Estimated by a model fitted to DFT

Q: What does surrogate r2SCAN give for Sn(C) diffusing via V(C) in charge state -2 in SiC (P63mc) (4H)?
A: The migration barrier is 4.58 eV.